Formula & Symmetry & Functional & Result \\
\hline
intermetallic YNi$_{3}$Al$_{9}$ & R32 & ML-r2SCAN & interband imaginary permittivity ε″ at 2 eV 23.0 \\
LiFeMoO4I & P21/m & ML-HSE06 & maximum local magnetic moment 3.52 μ_B \\
rubidium uranium vanadium oxide RbUV$_{2}$O$_{8}$ & P-3m1 & ML-r²SCAN+U & maximum local magnetic moment 0.92 μ_B \\
Ca12Ni6Pb & Im-3 & ML-r2SCAN & wavelength of the reflectance dip 588 nm \\